Estimated by a model fitted to DFT

{"compound": "h-boron nitride", "system": "calcium–sulfur defect pair (Ca_B–S_N)", "method": "surrogate HSE06", "remark": "shallow levels aren't counted", "(-/0) thermodynamic transition level below the conduction band edge [eV]": 0.1}
{"compound": "monoclinic zirconia", "system": "substitutional fluorine impurity at the oxygen site complexed with interstitial vanadium", "method": "surrogate HSE06", "remark": "shallow levels aren't counted", "(0/+) thermodynamic transition level below the conduction band edge [eV]": 0.75}